Surrogate-model predictions (not calculations):

[ML-r2SCAN meta-GGA] La4Bi7 (space group Pmm2): energy of formation = -0.94 eV/atom
[ML-r2SCAN meta-GGA] NaCdInSiP2S2 (space group P-421m): energy of formation = -0.65 eV/atom
[ML-HSE06+D3] LiBi4S6I (space group C2/m): energy of formation = -0.54 eV/atom
[ML-DFT (PBEsol)] antiperovskite Sc3SnC: energy of formation = -0.85 eV/atom